RbTi$_{2}$Br$_{3}$F$_{3}$ [#15], at 300 K by ML-r2SCAN+U+rVV10 → C$_{V}$/V 1.57 MJ/(m³ K)